Cd3GeSe2F6 in P-3m1 by ML-r2SCAN+rVV10 shifted to the HSE06 gap => n at 589 nm 2.05
Y7NbZn8Cu8O32 in Cm by ML-r2SCAN+U shifted to the HSE06 gap => n at 589 nm 2.75